Machine-learning estimates, not calculations

According to ML-estimated r²SCAN+rVV10, Bi<sub>2</sub>OS<sub>2</sub>(001) grown on Li<sub>2</sub>O(111) has a W<sub>sep</sub> of 0.32 J/m². At the ML-estimated r²SCAN+rVV10 level, PtAl(111) grown on Cu(100) shows a W<sub>sep</sub> of 3.2 J/m². At the ML-estimated r²SCAN+rVV10 level, HfGe<sub>2</sub>(021) grown on InAs(110) (remark: this method failed a lab check: work of separation) shows a W<sub>sep</sub> of 0.88 J/m². At the ML-estimated r²SCAN+rVV10 level, BaAl<sub>2</sub>O<sub>4</sub>(0001) grown on CaSb<sub>2</sub>O<sub>6</sub>(11-20) shows a W<sub>sep</sub> of 2.32 J/m². At the ML-estimated r²SCAN+rVV10 level, orthorhombic CsPbBr<sub>3</sub>(010) grown on cubic BN(100) shows a W<sub>sep</sub> of 0.49 J/m². At the ML-estimated r²SCAN+rVV10 level, TaN(10-11) [P-62m] grown on BeSe(100) (remark: this method failed a lab check: work of separation) shows a W<sub>sep</sub> of 1.73 J/m². According to ML-estimated r²SCAN+rVV10, MoP(10-11) grown on Mo<sub>2</sub>C(101) has a W<sub>sep</sub> of 4.15 J/m². According to ML-estimated r²SCAN+rVV10, NbRh<sub>3</sub>(100) grown on AlInP<sub>2</sub>(001) [zincblende (100)] (remark: this method failed a lab check: work of separation) has a W<sub>sep</sub> of 3.07 J/m². According to ML-estimated r²SCAN+rVV10, P63/mmc MoTe2(0001) on Pnma Sr2Si(100) has a W<sub>sep</sub> of 0.65 J/m². According to ML-estimated r²SCAN+rVV10, FeRh(110) grown on RbAlF<sub>4</sub>(001) (remark: this method failed a lab check: work of separation) has a W<sub>sep</sub> of 0.19 J/m². According to ML-estimated r²SCAN+rVV10, IrO<sub>2</sub>(100) grown on BeO<sub>2</sub>H<sub>2</sub>(001) (remark: this method failed a lab check: work of separation) has a W<sub>sep</sub> of 2.1 J/m². At the ML-estimated r²SCAN+rVV10 level, CaAg(001) grown on BaTe<sub>2</sub>(112) (remark: this method failed a lab check: work of separation) shows a W<sub>sep</sub> of 1.52 J/m².